Estimates from a network trained on simulations for known or invented materials (not calculations)

Calculations on the BaLa–amorphous ZrO2 interface, with 2 O/nm² at the interface with ML-r²SCAN (remark: a learned potential made the glass; this method failed a lab check) yield an eWF of 3.5 eV.

Calculations on the AlGaAs2–amorphous Si0.6Hf0.4O2 interface with ML-r2SCAN with hybrid band edges (remark: a learned potential made the glass; this method failed a lab check) yield a conduction band offset of the insulator with respect to the semiconductor of 2.1 eV.